Machine-learning estimates for possibly hypothetical materials (not simulated directly)

[ML-r2SCAN] a-SiO2/a-HfO2 heterostructure with a ternary oxide interlayer of 75 cation% Ta and 25 cation% Y (remark: a learned potential made the glass; this method failed a lab check; the HfO2 is largely crystalline): ΔV_T = -0.167 V
[ML-r²SCAN+rVV10] amorphous Se0.56Ge0.27In0.17 (remark: a learned potential made the glass): formation energy per atom (E_form) = -0.32 eV/atom
[ML-HSE06 with spin-orbit coupling where it matters, over all directions] ordered RaGe1.5Si0.5O5 in C2/m, no. 12: m_e* = 0.41 mₑ
[ML-r²SCAN with HSE06 band edges] LaIr5/Cd2SeTe(001) interface (remark: this method failed a lab check): Schottky barrier Φ_n = -0.20 eV
[ML-r2SCAN] YGa2/GaP(100) interface: interface energy = 0.32 J/m²
[ML-r²SCAN+U] Ti2AtICl4 in P-1, no. 2: formation energy from the elements = -1.53 eV/atom
[ML-HSE06] CaAgBiSe3 (calcium silver bismuth selenide) in P21/m, no. 11, (1 1 0)-oriented surface, from the bulk band edges: E_vac − E_VBM = 4.97 eV
[ML-r2SCAN] K2PdAs2 (potassium palladium arsenide) in Cmcm, no. 63: average LTC at 300 K excluding isotope scattering, from r2SCAN Boltzmann transport calculations = 0.82 W/m·K
[ML-PBEsol] PaV6Sb (protactinium vanadium antimonide) in Pm-3, no. 200: shear elastic modulus = 58 GPa
[ML-r2SCAN] Gd6Mg8Al5PdPt6 in P1, no. 1: bulk modulus = 83 GPa
[ML-r2SCAN] SnPt2Si2 (tin platinum silicide) in P4/nmm, no. 129: shear elastic modulus = 34.1 GPa
[ML-DD-RSH-CAM] NaScTiO4 in Pmc21, Ti on Sc's site (remark: further charges may be stable): (+/0) CTL above the VBM = 4.37 eV